Surrogate-model predictions (not first-principles results):

When Mn3SnB (space group I4/mcm) is calculated with ML-r²SCAN, the formation enthalpy is -0.1 eV per atom.
When a-HfSiO4 covered by Ru3V, interfacial oxygen 7 nm⁻² is calculated with ML-r²SCAN (remark: a learned potential made the glass), the unrelaxed work of separation is 1.4 J/m².
We ran ML-r²SCAN+rVV10 on melt-quenched amorphous Sb9Te50S41 (remark: a learned potential made the glass) and found that its elastic modulus (E) is 18 GPa.
When a Sb2Se5(2 0 1) slab (space group C2/m, monoclinic) is calculated with ML-r²SCAN, the ionization potential is 5.4 eV.
When Ba2Zr3O8 (space group C2/m) is calculated with ML-r²SCAN, the ion-clamped dielectric constant is 3.7.
We ran ML-r²SCAN on K6Be8O11 (space group P-1) and found that its formation enthalpy is -2.4 eV per atom.
When Pt3Sn (space group Cm) is calculated with ML-PBEsol, the elastic shear modulus is 54 GPa.
We ran ML-HSE06 + spin-orbit coupling on the AlSb/In0.5625Ga0.4375P0.5Sb0.5 interface on a (110) GaSb substrate (remark: this method failed a lab check) and found that its VBM of the first layer relative to the second layer is 0.0 eV.
We ran ML-r²SCAN and r²SCAN+rVV10 on TlAu3Se2 (space group P-3m1, trigonal) and found that its static ε_r is 15.
We ran ML-r²SCAN+rVV10 on Y3InMg (space group Pm-3m, cubic) and found that its estimated E_gap is 0.0 eV.
When an isolated Ti solute atom in Ru (space group P6_3/mmc, hexagonal) is calculated with ML-r²SCAN, the enthalpy of solution from the pure element is -1.1 eV.
When Mo(110) on ScPO4(100) (zircon structure) is calculated with ML-r²SCAN+rVV10 with HSE06 band edges, the Schottky barrier Φ_n is 2.0 eV.